Source of all values: a machine-learned model estimating the named method's output, not calculations or measurements. Some random noise has been added.

In this work, the stepwise interstitial binding energy for the defect in Ge made by adding interstitial Ti to a vacancy with four In on neighbouring lattice sites (remark: all defects neutral) at the ML-HSE06 level is about 1.7 eV.
The ML-HSE06 interstitial detachment energy (cost of moving the added interstitial far from the cluster, all species neutral) for Si containing the Fe interstitial attached to a vacancy with four P on neighbouring lattice sites is 2.5 eV.
For the trap binding energy (last interstitial only, all species neutral, positive if trapped) of germanium containing an interstitial H atom attached to the vacancy-centred Mg3V cluster, ML-HSE06 yields 2.1 eV.
Turning to the Y_Si substitutional defect with an interstitial Na atom as its nearest neighbour in Si (remark: all defects neutral), the ML-HSE06 defect-pair binding energy amounts to 1.91 eV.
The ML-HSE06 result for the defect binding energy (pair and separate parts all uncharged, positive means bound) of the Ni_Ge substitutional defect directly beside an interstitial Pd atom in Ge is about 1.62 eV.
The association energy (energy released on pairing, with all species neutral) obtained with ML-HSE06 for substitutional Sc on the Ge site adjacent to Se occupying one Si site in SiGe, ordered as zinc blende (the real alloy is random) is 2.4 eV.
